Estimates, from a fitted model

For each compound: ML-estimated elastic modulus [GPa]; ML-estimated incompressibility [GPa]
CrCoAu | 180, 160
Ta2SnC | 220, 200
MgRh2Sn (#225) | 180, 160
Eu7Co6 | 42, 32
Ag3Ge | 80, 100
Fe3.72Ge0.28O0.95 (#140) | 140, 140
HoIrC2 | 230, 200
Al2Sm2BaO7 | 240, 160